Crystal	Space group	Functional	Interband ε_2 at 3 eV
Ba2Sc2Sn2Se	I4/mmm	ML-r2SCAN meta-GGA	9.9